Machine-learning estimates, not calculations

formula; system; method; long-range migration barrier [eV]
3C-SiC; Na_Si + V_Si complex with charge +1; ML-predicted HSE06; 5.97